Learned estimates of DFT results for possibly hypothetical materials (not calculations):

We ran an ML model of the study of a defect (r2SCAN+rVV10, against HSE06's band edges) on a H_i center in CaBeSi2As4 (I-4) (remark: further charges may be stable) and found that its defect formation energy at mid-gap under the most favorable growth conditions is 1.22 eV.

When a N_Se center in TeSe5 (C2) (under the most favorable growth conditions for the defect) is calculated with ML-r2SCAN+rVV10 with HSE06 band edges (remark: further charges may be stable), the midgap formation energy is 3.33 eV.

We ran ML-r2SCAN+rVV10 with HSE06 band edges on La on Sr's site in SrIn2S4 (Fddd) (in the growth that favours it most) (remark: further charges may be stable) and found that its midgap formation energy is -0.30 eV.

When interstitial Li in Bi2In4S9 (P2) is calculated with an ML model of the study of a defect (r2SCAN+rVV10, against HSE06's band edges) (remark: further charges may be stable), the defect formation energy at mid-gap under the most favorable growth conditions is 0.06 eV.

When a K_Ba center in BaBi2O6 (P-31m) is calculated with an ML model of the study of a defect (r2SCAN, against HSE06's band edges, with one trapped carrier's self-interaction removed) (remark: further charges may be stable), the defect formation energy at mid-gap under the most favorable growth conditions is 1.94 eV.

When a Sn_B center in AgB5S8 (F-43m) (under the most favorable growth conditions for the defect) is calculated with ML-r2SCAN with HSE06 band edges (remark: further charges may be stable), the midgap formation energy is 2.07 eV.

We ran ML-r2SCAN+rVV10 with HSE06 band edges on a Ge_Se center in SbGaP2Se6 (P-31c) (under the most favorable growth conditions for the defect) (remark: further charges may be stable) and found that its midgap formation energy is 1.50 eV.

We ran ML-r2SCAN with HSE06 band edges on a F_O center in MgGaAlO4 (Imma) (under the most favorable growth conditions for the defect) (remark: further charges may be stable) and found that its midgap formation energy is -0.02 eV.

We ran an ML model of the study of a defect (r2SCAN, against HSE06's band edges) on interstitial H in AgHg2BSe4 (I-4) (remark: further charges may be stable) and found that its defect formation energy at mid-gap under the most favorable growth conditions is 0.93 eV.

When a Cu_Al center in BeAlBO4 (Cmcm) is calculated with an ML model of the study of a defect (r2SCAN, against HSE06's band edges) (remark: further charges may be stable), the defect formation energy at mid-gap under the most favorable growth conditions is 0.37 eV.

We ran an ML model of the study of a defect (r2SCAN, against HSE06's band edges) on a substitutional vanadium impurity at the Mo site in WMoO6 (Amm2) (remark: further charges may be stable) and found that its defect formation energy at mid-gap under the most favorable growth conditions is 1.66 eV.

When F on Te's site in Sr3PtTe4 (P-1) (in the growth that favours it most) is calculated with ML-r2SCAN with HSE06 band edges (remark: further charges may be stable), the midgap formation energy is 1.83 eV.